Estimates, from a fitted model

The room-temperature ML-estimated static dielectric constant for La₅Zr₂SiB₃O₁₈ is approximately 15.